Machine-learning estimates, not calculations

| formula | symmetry | system | method | result |
|---|---|---|---|---|
| monoclinic Ga2O3 | - | Ca-Te pair (Ca_Ga–Te_O) | ML-HSE06 hybrid DFT | binding energy E_b for neutral pair from neutral constituents (energy released on pairing) 1.4 eV |
| bcc Nb | Im-3m, no. 229 | vacancy-assisted diffusion of substitutional Al on Nb sites | surrogate r2SCAN meta-GGA | migration barrier 0.98 eV |